Machine-learning estimates, not calculations

alpha-quartz GeO2 (P3121), N on O's site next to interstitial vanadium (V, which isn't a vacancy) by surrogate HSE06 hybrid DFT (remark: shallow levels aren't counted) => transition level below conduction band (+3/+2) 5.46 eV
InGaZnO4 (P2/m), complex of one K atom in place of a host Ga atom and one Cd atom in place of a host In atom at nearest-neighbour separation, an ordered alloy by ML-estimated HSE06 (remark: shallow levels aren't counted) => +1/0 level relative to the VBM 0.47 eV
diamond, Na_C-Fe_i complex by ML-predicted HSE06 => binding energy (Fermi level at the conduction band's bottom) 2.97 eV
ZnO (P63mc), Ni migration by the interstitial mechanism, wurtzite, charge +3 by ML-predicted HSE06 => diffusion barrier 0.9 eV
4H-SiC (P63mc), As_Si-Cr_i complex by ML-estimated HSE06 => binding energy (Fermi level at mid-gap) -0.43 eV
silicon, iron atom at an interstitial site next to a nickel interstitial by surrogate HSE06 (remark: shallow levels aren't counted) => E(+1/0) − E_VBM 0.74 eV
monoclinic HfO2 (P21/c), Be substituting for Hf next to a Co interstitial by ML-estimated HSE06 (remark: shallow levels aren't counted) => CBM-referenced depth of ε(+1/0) 3.74 eV
ZnSe, Ge_i carrying total charge -2, zinc-blende by ML-predicted HSE06 => kinetic barrier to long-range diffusion 1.04 eV
wurtzite AlN (P63mc), As substituting for N paired with an extra Ni atom between lattice sites at nearest-neighbour distance by ML-predicted HSE06 => complex binding energy for total charge +2 0.67 eV
bulk hexagonal BN, nearest-neighbor pair of interstitial cobalt and iron at a boron site by surrogate HSE06 (remark: shallow levels aren't counted) => ε(+2/+1) above the valence band maximum 0.58 eV
zinc-blende InP, nearest-neighbour pair of the In monovacancy and the Na_i defect by surrogate HSE06 => binding energy for v_In(-3) + Na_i(+1) → v_In–Na_i(-2) 1.56 eV
beta-Ga2O3 (C2/m), strontium atom occupying a gallium site beside manganese replacing a gallium atom by ML-predicted HSE06 => binding energy of the pair in charge state -2 -0.44 eV
rutile SnO2, Br on interstitial sites, q = -1 by ML-estimated r2SCAN => migration barrier 0.39 eV
α-quartz SiO2, N on O's site next to interstitial N by ML-predicted HSE06 => fixed-charge binding energy for N_O(0) + N_i(+1) → N_O–N_i(+1) 2.79 eV
wurtzite GaN, C_Ga-Hf_Ga pair by ML-predicted HSE06 => neutral complex dissociation energy 0.73 eV
bulk 2H-WS2, Re on W's site next to a vacancy of S by estimated HSE06 => E_B (neutral) 0.86 eV